# A fitted model's guesses (not calculations)

Within ML-HSE06, a LiHSeO4(100) slab in P21/c, no. 14 (from the bulk band edges) is found to have an ionization potential (IP) of 8.98 eV.
a TlPrS2(10-11) slab in R-3m, no. 166 (from the bulk band edges) was studied in ML-r2SCAN+rVV10 (remark: 4f levels left out), where its ionization potential (IP) equals 4.72 eV.
an YCdPSe(10-12) slab in P3m1, no. 156 (from the bulk band edges) was studied in ML-HSE06, where its ionization potential (IP) equals 5.22 eV.
Within ML-r²SCAN, a LiMn12Cu4Ag3Te16(110) slab in P-1, no. 2 (from the bulk band edges) is found to have an ionization potential (IP) of 5.01 eV.